The (01$\bar{1}$2) surface of diiron trioxide (Fe$_{2}$O$_{3}$) in R$\bar{3}$c, no. 167 was studied in ML-r2SCAN+U, where its IP equals 6.08 eV. Within ML-DFT-HSE06, amorphous Ge52S39Te9 (remark: a learned potential made the glass) is found to have a predicted gap without tail states of 1.77 eV.